Gd3ScTl3SbS9 (space group P21/m); ML-DFT (r2SCAN); effective mass of electrons: 0.6 m₀
Al2Ga6Te9Se3 (space group P-3m1); ML-r2SCAN+rVV10; bulk elastic modulus: 26 GPa
Li<sub>4</sub>H<sub>14</sub>N<sub>16</sub>O<sub>2</sub> (space group P-1, no. 2); ML-r2SCAN+rVV10; hole effective mass m<sub>p</sub>*: 10 m₀
a-NiB (atomic ratio Ni:B = 35:65); ML-DFT (r2SCAN) (remark: a learned potential made the glass); formation energy: 0.0 eV/atom
Al2GaSn2SbO10 (space group Pca21); ML-DFT (r2SCAN); G-modulus: 72 GPa
film of Cr(110) on Co-ended CoSi(111) (FeSi structure); ML-r2SCAN+rVV10 (remark: this method failed a lab check); W<sub>sep</sub>: 4.1 J/m²
a-Ca<sub>24.3</sub>Zr<sub>19.9</sub>O<sub>39</sub>N<sub>16.7</sub>; ML-DFT (r2SCAN) (remark: a learned potential made the glass); low-frequency dielectric constant: 19
Nb<sub>2</sub>HgBa<sub>3</sub>O<sub>9</sub> (space group P-3m1, no. 164); ML-HSE06 with spin-orbit coupling where it matters, over all directions; effective mass of electrons: 1.0 m₀
Cd<sub>5</sub>Au<sub>2</sub>Ca (space group Immm, no. 71); ML-DFT (r2SCAN); heat of formation: -0.3 eV/atom
CoCr<sub>3</sub> (space group P4/mmm, no. 123), one cobalt and one chromium atom with their lattice sites swapped, charge: 0; ML-DFT (r2SCAN); swap energy ΔE<sub>swap</sub> for two nearby atoms: 0.1 eV
ScGe on CdS(10-10); ML-r2SCAN with HSE06 band edges (remark: this method failed a lab check); Schottky barrier height for electrons: -0.1 eV
BaMg3V4Zn2F32 (space group P-1); ML-r2SCAN+U; G-modulus: 20 GPa